These calculated values have been blurred a little, so none is exact

1. ordered Hf0.5Zr0.5O2 [Pc, No. 7], complex of a substitutional scandium impurity at the hafnium site and a substitutional yttrium impurity at the zirconium site (Sc(Hf)–Y(Zr)), ordered alloy structure: approximate HSE06 binding energy (positive means attraction) for neutral pair from neutral constituents 0.85 eV
2. monoclinic Ga2O3, complex of a substitutional silicon impurity at the gallium site and a substitutional titanium impurity at the gallium site (Si(Ga)–Ti(Ga)): approximate HSE06 binding energy (positive means attraction) for Fermi level at the host's own trapped hole's level 0.13 eV